Machine-learning estimates, not calculations

According to ML-HSE06, interstitially diffusing Mn in the +3 charge state in zinc-blende GaAs has a long-range migration barrier of 0.87 eV.
According to estimated HSE06, the Mn_Ga substitutional defect directly beside an extra Cr atom between lattice sites in wurtzite GaN [P63mc] (remark: shallow levels aren't counted) has a E(+2/+1) − E_VBM of 1.06 eV.
At the ML-HSE06 level, a complex of a chlorine atom occupying an oxygen site and indium in place of one zirconium atom in monoclinic ZrO2 shows a Fermi-level-dependent binding energy at the conduction band's bottom of 0.9 eV.
According to ML-predicted HSE06, the Lu-on-Zn substitution with C occupying one Se site as its nearest neighbour in zinc-blende ZnSe has a neutral-state association energy of 2.69 eV.
According to ML-estimated HSE06, Ti substituting for Ga with I at a site normally held by O as its nearest neighbour in beta-Ga2O3 [C2/m] has a binding energy for E_F pinned at mid-gap of -0.5 eV.
At the ML-predicted HSE06 level, a nearest-neighbor pair of an Al_Si substitution and substitutional Al on the Si sublattice in beta-Si3N4 shows a binding energy for E_F pinned at mid-gap of -0.75 eV.
At the ML-estimated HSE06 level, C on the Al sublattice and the Re_Al substitutional defect on neighbouring sites in α-Al2O3 [R-3c] shows a charge-conserving binding energy for C_Al(+1) + Re_Al(0) → C_Al–Re_Al(+1) of 1.37 eV.
At the ML-estimated HSE06 level, substitutional Te on the O site in the first coordination shell of substitutional P on the Si site in alpha-quartz SiO2 (remark: shallow levels aren't counted) shows a transition level above valence band (+3/+2) of 0.16 eV.
According to ML-estimated HSE06, an interstitial Cl atom immediately neighbouring Sr at a site normally held by Mo in molybdenite (MoS2) [P63/mmc] (remark: shallow levels aren't counted) has a position of the 0/-1 level above the VBM of 0.38 eV.
At the ML-estimated HSE06 level, the F interstitial directly beside an interstitial Si atom in diamond cubic Si [Fd-3m] (remark: shallow levels aren't counted) shows a transition level above valence band (+1/-1) of 0.96 eV.
At the ML-estimated HSE06 level, Sb substituting for C with Mg on the C sublattice as its nearest neighbour in 4H-SiC [P63mc] shows an association energy for Mg_C(-2) + Sb_C(+1) → Mg_C–Sb_C(-1) of 0.92 eV.
According to ML-r2SCAN, the O_Ag-V_Ag pair in fcc Ag has a long-range migration barrier of 0.45 eV.
At the ML-r2SCAN level, the +2 state of Se substituting O and migrating via a O vacancy in MgO [Fm-3m] (rock-salt) shows a migration barrier of 3.22 eV.
At the surrogate HSE06 level, Mg on Hf's site next to interstitial Mn in m-HfO2 (remark: shallow levels aren't counted) shows a transition level below conduction band (-2/-3) of 0.64 eV.
According to estimated HSE06, a Ti_Ge substitution beside La on the Ge site in alpha-quartz GeO2 [P3121] (remark: shallow levels aren't counted) has a (+1/0) level measured from the valence band maximum of 1.44 eV.
At the estimated HSE06 level, tungsten substituting for hafnium paired with an extra, interstitial copper atom in Hf0.5Zr0.5O2 in hafnia's polar orthorhombic form, with Hf and Zr in alternate (001) planes shows a binding energy of the +1 complex of 0.44 eV.